Predictions of a model fitted to DFT for real and hypothetical materials.

Crystal, Symmetry, Case, Method, Remark, Result
Pm-3m NdZn(111) on P63/m Ba4Ta2O9(0001), -, -, ML-r2SCAN+rVV10, this method failed a lab check, work of separation W_sep 1.16 J/m2
SiO2, Cc, N on the O site (N_O), ML-r2SCAN with HSE06 band edges, further charges may be stable, (0/−) acceptor level above the valence band 3.79 eV
Nb6ReAu, Pm-3, -, ML-DFT-r2SCAN, -, bulk modulus B_0 214 GPa
Mg2NiPdFe2, Pmma, -, ML-r2SCAN+rVV10, -, elastic shear modulus 51 GPa
P6/mmm YbSi2(10-11) on C2/c ZrMo2O8(20-1), -, -, ML-r2SCAN+rVV10 with HSE06 band edges, this method failed a lab check, Φ_Bn 0.43 eV
orthorhombic CrB(010) on cubic BaO(100), -, -, ML-r2SCAN+rVV10 with HSE06 band edges, this method failed a lab check, Φ_Bn 0.35 eV
single-layer α-In2Se3 (octahedral In down)/W(100) interface, -, -, ML-r2SCAN+rVV10 with HSE06 band edges, this method failed a lab check, Φ_Bn 0.07 eV
W7MoSe16, P-6m2, -, ML-G0W0 with spin-orbit coupling, -, predicted E_gap 1.38 eV
Rb2Ca4TeH8, I4/m, -, ML-HSEsol, -, electronic part of the relative permittivity (ε_el) 3.61
Mg6Zr3TiO14, I4/mmm, N on the O site (N_O), ML-r2SCAN with HSE06 band edges, further charges may be stable, (0/−) acceptor level above the valence band 1.72 eV
Ti-terminated CaTiO3(010) covered by Pd(111), -, -, ML-r2SCAN+rVV10 with HSE06 band edges, -, Φ_Bn 1.00 eV
Sc30Co3Ni2Ru5, Pmmm, (111) slab, ML-RPBE, -, E_ads(O) from RPBE -3.25 eV